Machine-learning estimates for real and hypothetical materials.

When hexagonal AsFePd (space group P6̄2m) is calculated with ML-DFT (r2SCAN), the Drude plasma frequency is 2.0 eV.

We ran ML-DFT (r2SCAN) on tetragonal Bi₂RhZr₄ (space group I4/mcm) and found that its Drude plasma frequency is 2.0 eV.

We ran ML-DFT (r2SCAN) on tetragonal Ag₆CaGa (space group P4/mmm) and found that its Drude plasma frequency is 6.0 eV.

When monoclinic Fe₂NiV₉ (space group Cm) is calculated with ML-DFT (r2SCAN), the Drude plasma frequency is 2.7 eV.